# A fitted model's guesses for known or invented materials (not first-principles results)

formula & space group & theory & result \\
\hline
Sr2CdIrO6 & P21/c, #14 & ML-DFT-r2SCAN & electronic permittivity 6.40 \\
Mg2LuAsN4 & Pmn21, #31 & ML-DFT-r2SCAN & electronic permittivity by r2SCAN 4.87 \\
NaGeO(BO3) & Pnma, #62 & ML-DFT-HSE06 & electronic permittivity 2.60 \\
CoSeO4·H2O & C2/c & ML-DFT-HSE06 & electronic permittivity 2.89 \\
Mg4P6N12Te & P21 & ML-DFT-r2SCAN & electronic permittivity by r2SCAN 3.95 \\
K2LiYF6 & Fm-3m, #225 & ML-DFT-HSE06 & electronic permittivity 2.02 \\
HfSn5S8 & P2, #3 & ML-r2SCAN and r2SCAN+rVV10 & electronic permittivity 9.8 \\
AgScO2 & P63/mmc, #194 & ML-DFT-HSE06 & electronic permittivity 4.73 \\
MgTi4(AsO4)6 & R-3, #148 & ML-DFT-r2SCAN & electronic permittivity 3.72 \\
Mn3HfO8 & Pm, #6 & ML-HSE06, on the structure from r2SCAN+U & electronic permittivity 6.02 \\
LiY2SbS5 & Pnma, #62 & ML-DFT-r2SCAN & electronic permittivity 7.58 \\
SiC6As2H18Cl4 & P21/c, #14 & ML-DFT-r2SCAN & electronic permittivity by r2SCAN 2.82 \\
MgTl2O4 & P21/c, #14 & ML-r2SCANh & electronic permittivity 5.27 \\
YAgTe2 & P-421m & ML-r2SCAN and r2SCAN+rVV10 & electronic permittivity 9.7 \\
LiSr3NbTe6 & R-3c, #167 & ML-DFT-r2SCAN & electronic permittivity 11.5 \\
ZnSn2Se4 & C2, #5 & ML-r2SCAN and r2SCAN+rVV10 & electronic permittivity 9.4 \\
Li9La3Ta4O19 & Pbca, #61 & ML-r2SCANh & electronic permittivity 3.71 \\
K8GaAl4HSi6BiO26F & P1, #1 & ML-DFT-r2SCAN & electronic permittivity by r2SCAN 2.40 \\
Mg2ZnO3 & Cc, #9 & ML-DFT-r2SCAN & electronic permittivity 3.18 \\
AgFeSe2 & P-42m & ML-r2SCAN and PBEsol+U & electronic permittivity 12.6 \\
Na3GeSe3 & P21/c, #14 & ML-DFT-r2SCAN & electronic permittivity 4.70 \\
RbFe4AgS7 & P-1, #2 & ML-r2SCAN and HSE06 & electronic permittivity 6.60 \\
NaIn2(CO3)3F & P-6m2, #187 & ML-DFT-HSE06 & electronic permittivity 2.59 \\
ZnAl2SiP4 & I-42m, #121 & ML-DFT-r2SCAN & electronic permittivity by r2SCAN 8.3 \\